Sr4H3SCl3O7 (C2/c)
functional: ML-r2SCAN+rVV10
effective mass (holes): 8.5 mₑ

Rb2PtPo2 (Immm)
functional: ML-r2SCAN+rVV10
effective mass (holes): 0.76 mₑ

CaSn2Se4F2 (P-3m1)
functional: ML-r2SCAN
effective mass (holes): 0.98 mₑ

RaSr4HgP4 (P-1)
functional: ML-r2SCAN+rVV10
effective mass (holes): 0.99 mₑ

SrFeSi2O6 (P63/mcm)
functional: ML-r2SCAN+U
effective mass (holes): 22.7 mₑ

Rb2Mn4CdPd2Cl18 (C2)
functional: ML-r2SCAN+U
effective mass (holes): 6.1 mₑ

CsKAg2Te2Mo3S8 (P4mm)
functional: ML-r2SCAN+rVV10
effective mass (holes): 1.23 mₑ

Rb4PaNb3O12 (Im-3m)
functional: ML-r2SCAN
effective mass (holes): 2.27 mₑ

CaLu2O3·2H2O (P2_1/c)
functional: ML-r2SCAN+rVV10
effective mass (holes): 2.95 mₑ

C21H21ClBa (R3)
functional: ML-r2SCAN+rVV10
effective mass (holes): 9.7 mₑ

Li2NiO2 (C2/c)
functional: ML-r2SCAN+U
effective mass (holes): 4.2 mₑ

NaCeSe2 (R-3m)
functional: ML-r2SCAN+rVV10
effective mass (holes): 28.3 mₑ

LaCuO2 (P2_1/c)
functional: ML-HSE06 with spin-orbit coupling where it matters, averaged at 300 K, over all directions
avg. m_h* at the HSE06 level: 2.39 mₑ

C14H32N6 (P-1)
functional: ML-r2SCAN+rVV10
effective mass (holes): 5.9 mₑ

orthorhombic Ni4Nb2O9 (Pbcn)
functional: ML-r2SCAN
effective mass (holes): 6.6 mₑ

Ce3MnGaS7 (P6_3)
functional: ML-HSE06
effective mass (holes): 17.1 mₑ